Estimated by a model fitted to DFT

crystal, space group, system, functional, result
m-HfO2, -, tin at a hafnium site paired with a Co_i interstitial, ML-estimated HSE06, binding energy of the pair in charge state -1 0.72 eV
HfZrO4, Pc, "complex of Li in place of one Zr atom and a Cu_i interstitial, an ordered alloy", surrogate HSE06, defect-pair binding energy for Li_Zr(-3) + Cu_i(+1) → Li_Zr–Cu_i(-2) 1.48 eV
alpha-Al2O3, -, nearest-neighbour pair of the Ti_Al substitutional defect and substitutional Sn on the Al site, ML-HSE06, binding energy (positive if they attract) (Sn_Al(-1) + Ti_Al(-1) → Sn_Al–Ti_Al(-2)) -0.02 eV
4H-SiC, P63mc, interstitial Li next to an O interstitial, surrogate HSE06, complex binding energy for total charge -1 1.77 eV
α-quartz SiO2, -, I on the O site paired with a Cr_i interstitial, ML-predicted HSE06, binding energy associated with I_O(+1) + Cr_i(+2) → I_O–Cr_i(+3) -1.34 eV
C-type Sc2O3, -, Al substituting for Sc with the Na interstitial as its nearest neighbour, estimated HSE06, binding energy with pair and constituents neutral 0.67 eV
silicon, -, interstitial Co next to interstitial Cr, ML-HSE06, stabilization energy of the pair in Co_i(0) + Cr_i(0) → Co_i–Cr_i(0) 0.58 eV